Rough figures, taken from calculations and perturbed at random

We ran approximate HSE06 on Ta replacing a Hf atom next to an extra, interstitial H atom in monoclinic HfO2 (P21/c) and found that its binding energy with pair and constituents neutral is 2.56 eV.